# ML estimates for real and hypothetical materials

ML-r²SCAN+rVV10 predicts that La8SnAs5 (I-4, No. 82) has a plasma frequency of 1.81 eV.
ML-r²SCAN+rVV10 with HSE06 band edges gives F incorporated on the O sublattice (F_O) in Te2SO7 (Pmn2_1, No. 31) (in the growth regime where the defect forms most readily) (remark: further charges may be stable) a formation energy with Fermi level in mid gap of 0.50 eV.
ML-r²SCAN+rVV10 gives bilayer NiC6Cl6H4O2 (remark: this method failed a lab check) a work of separation of 0.212 J/m².
ML-r²SCAN with HSE06's shift predicts that Si-Hf-O-N glass (cation ratio Si:Hf = 81:19, N/(N+O) = 0.05) (remark: a learned potential made the glass; this method failed a lab check) has an estimated Tauc gap of 5.82 eV.
ML-HSE06+SOC predicts that a Ga0.0625In0.9375As/Ga0.3125In0.6875As heterostructure, strained to GaSb (001) (remark: this method failed a lab check) has an electron barrier from the first layer into the second of 0.02 eV.
ML-r²SCAN predicts that the (10-11) surface of CuRhSe2 (R-3m) has a surface energy of 0.63 J/m2.
ML-r²SCAN+rVV10 with HSE06 band edges gives the Mo(100)–Bi2Te3 monolayer interface (remark: this method failed a lab check) an electron barrier of -0.63 eV.
ML-r²SCAN+rVV10 with HSE06 band edges predicts that the Tl(0001)/LaAlO3(10−10) (rhombohedral perovskite structure) interface has an electron barrier of 1.44 eV.
ML-r²SCAN+rVV10 gives La6SbSi3Br2 (C2/m) a formation energy of -1.30 eV/atom.
ML-r²SCAN+rVV10 gives Rb2USb2MoO10 (I4/mmm, No. 139) an estimated band gap of 0.74 eV.
ML-r²SCAN gives the AgRhPd2O6 (001) surface (C2/m, No. 12) an ionization energy of 4.46 eV.
ML-r²SCAN gives Sc2Ir4GaGe3 (P-4m2, No. 115) a plasma frequency of 3.80 eV.
ML-RPBE predicts that the (010) surface of Ti19Se20 (P1) has an adsorption energy of N by RPBE of -2.08 eV.
ML-PBE0 predicts that zinc zirconate (Pnma, No. 62) has a static dielectric constant of 44.0.
ML-r²SCAN+U gives pyrochlore Er2Mn2O7 a shear modulus of 126 GPa.
ML-r²SCAN+U predicts that SrFePt4O10 (P4/ncc, No. 130) has a mean electron effective mass of 2.45 m_e.
ML-r²SCAN gives the BeAl2SnAs4 (121) surface (I-4, No. 82) a surface energy of 0.90 J/m2.
ML-r²SCAN predicts that the amorphous SiO2/HfO2 interface modified by an oxide layer of 75 at.% Sc and 25 at.% Nb on a cation basis (remark: a learned potential made the glass; this method failed a lab check; the HfO2 is largely crystalline) has a threshold shift of -0.095 V.
ML-PBEsol+SOC gives D0a NbPt3 a phonon-limited resistivity at 300 K of 43.3 μΩ cm.
ML-r²SCAN gives Ac4Sb (P4/nmm, No. 129) a formation energy of -0.54 eV/atom.
ML-DD-RSH-CAM predicts that Mn incorporated on the Tb sublattice (Mn_Tb) in TbBi2O4Br (P4/mmm, No. 123) (remark: further charges may be stable; 4f levels left out) has a transition level above valence band (0/-1) of 1.33 eV.
ML-r²SCAN+rVV10 predicts that the (110) surface of TiFeRuSi (F-43m) (from the bulk band edges) has an ionization energy of 4.15 eV.
ML-r²SCAN with HSE06 band edges predicts that Si on B's site in CuB2O4 (P42/mnm) (in the growth that favours it most) (remark: further charges may be stable) has a formation energy with Fermi level in mid gap of 1.42 eV.
ML-r²SCAN predicts that the neutral N vacancy (V_N) in HfTi2N2 (Immm, No. 71) (N-rich) has a formation energy of 4.26 eV.
ML-HSE06 gives the BaZn2O3 (02-1) surface (P-1, No. 2) (from the bulk band edges) an ionization energy of 5.51 eV.
ML-r²SCAN+rVV10 with HSE06 band edges gives RbNdS2(0001) on MgCl2(0001) (remark: 4f levels left out) a valence offset (film less substrate) of 6.30 eV.
ML-r²SCAN+rVV10 predicts that Sc7SbSe5 (Cmcm) has a shear modulus of 41.9 GPa.
an ML model of a dielectric-dependent hybrid+SOC predicts that K0.5Na0.5TaO3/Ba0.5Ca0.5ZrO3 on Ba0.5Ca0.5ZrO3(001) (remark: this method failed a lab check) has a hole barrier from the first layer into the second of 0.50 eV.
ML-r²SCAN predicts that the (01-11) surface of Sc7Al3Co6Re4 (P3m1) has a work function of 3.53 eV.
ML-DD-RSH-CAM predicts that interstitial In in InOF (Cmm2) (remark: further charges may be stable) has a transition level above valence band (+1/0) of 4.45 eV.
ML-r²SCAN+rVV10 with HSE06 band edges predicts that H at an interstitial site (H_i) in strontium oxide (P4/nmm, No. 129) (in the growth regime where the defect forms most readily) (remark: further charges may be stable) has a formation energy with Fermi level in mid gap of 0.99 eV.
ML-r²SCAN+rVV10 with HSE06 band edges gives Sb2Se3(100) with a Pd5B2(100) overlayer (remark: this method failed a lab check) an electron barrier of 0.55 eV.